ML estimates for possibly hypothetical materials:

ML-DFT (r2SCAN) run on Zr3Ga2 on BeTe(001) finished: interface energy = 0.22 J/m²